Machine-learning estimates, not calculations

At the ML-estimated r2SCAN+rVV10 level, Ir(111) deposited on SrV₂O₆(100) (remark: this method failed a lab check: work of separation) shows a work of separation (WoS) of 0.7 J/m². At the ML-estimated r2SCAN+rVV10 level, P63/mmc Tl(0001) on R-3m NaHoS2(0001) (remark: this method failed a lab check: work of separation) shows a work of separation (WoS) of 0.5 J/m². According to ML-estimated r2SCAN+rVV10, CoSi(110) deposited on HfN(100) has a work of separation (WoS) of 2.3 J/m². According to ML-estimated r2SCAN+rVV10, Ir(110) deposited on PaN(100) has a work of separation (WoS) of 4.5 J/m².